Machine-learning estimates, not calculations

Pmn21 Ag3PSe4(010) on Pmn21 AgCd2GaS4(010) | estimated r²SCAN+rVV10 | work of separation 0.71 J/m²
Cmm2 V2MoO8(010) on Fm-3m AgBr(110) | estimated r²SCAN+rVV10 | work of separation 0.87 J/m²
B13C2(01-12) (R-3m)/Cu3VSe4(110) (P-43m) interface | estimated r²SCAN+rVV10 (remark: this method failed a lab check: work of separation) | work of separation 1.36 J/m²
CdSe(11-20) (P6_3mc)/BaO2H2(001) (P2_1/c) interface | estimated r²SCAN+rVV10 | work of separation 0.66 J/m²
Mo2N(001) (I4_1/amd)/GeO2(100) (P4_2/mnm) interface | estimated r²SCAN+rVV10 (remark: this method failed a lab check: work of separation) | work of separation 2.19 J/m²
NiAl(110) (Pm-3m)/ZrRh3(110) (Pm-3m) interface | estimated r²SCAN+rVV10 | work of separation 4.36 J/m²
Im-3m Li(111) on P4/mmm TiAl(101) | estimated r²SCAN+rVV10 | work of separation 1.79 J/m²
PdTe2(0001) (P-3m1)/NiSb(10-11) (P6_3/mmc) interface | estimated r²SCAN+rVV10 | work of separation 1.49 J/m²
CuI(110) (F-43m)/As2Te3(201) (C2/m) interface | estimated r²SCAN+rVV10 | work of separation 0.23 J/m²
YGe(111) (Cmcm)/RuO2(101) (P4_2/mnm) interface | estimated r²SCAN+rVV10 | work of separation 3.03 J/m²
IrGe4(10-10) (P3_121)/MoP2(010) (Cmc2_1) interface | estimated r²SCAN+rVV10 | work of separation 1.6 J/m²
CoGe(100) (C2/m)/HfS2(0001) (P-3m1) interface | estimated r²SCAN+rVV10 (remark: this method failed a lab check: work of separation) | work of separation 0.62 J/m²
TiW(100) (Fd-3m) [bcc (100)]/Ga(001) (Cmce) interface | estimated r²SCAN+rVV10 | work of separation 3.53 J/m²
P63/mmc Hf(0001) on Fd-3m HfW2(110) | estimated r²SCAN+rVV10 | work of separation 4.71 J/m²
TaO2(100) (P4_2/mnm)/Nb5Si3(110) (I4/mcm) interface | estimated r²SCAN+rVV10 | work of separation 2.33 J/m²
Ta2Ni(110) (I4/mcm)/CaMg2As2(10-11) (P-3m1) interface | estimated r²SCAN+rVV10 (remark: this method failed a lab check: work of separation) | work of separation 2.21 J/m²
Fm-3m CaF2(111) on Pm-3m Ca3BiN(110) | estimated r²SCAN+rVV10 | work of separation 0.56 J/m²
Pb(001) on ZnGa2O4(001) (spinel structure) | estimated r²SCAN+rVV10 (remark: this method failed a lab check: a work of adhesion's change between two substrates) | work of separation 0.73 J/m²
InSb(110) (F-43m)/Cu2GeSe3(010) (Cc) interface | estimated r²SCAN+rVV10 | work of separation 0.58 J/m²
Pnma IrGe(001) on I4/m Ti5Te4(110) | estimated r²SCAN+rVV10 | work of separation 1.51 J/m²
TiSi2(111) (Fddd)/La2BiO2(101) (I4/mmm) interface | estimated r²SCAN+rVV10 | work of separation 1.21 J/m²
TiW(110) (Fd-3m) [bcc (110)]/TlCl(110) (Pm-3m) interface | estimated r²SCAN+rVV10 (remark: this method failed a lab check: work of separation) | work of separation 1.33 J/m²
Pm-3m Ni3Si(110) on P42/mnm MgSb2O6(101) | estimated r²SCAN+rVV10 (remark: this method failed a lab check: work of separation) | work of separation 2 J/m²
HfMo2(111) (Fd-3m)/MnPt(110) (P4/mmm) interface | estimated r²SCAN+rVV10 | work of separation 4.35 J/m²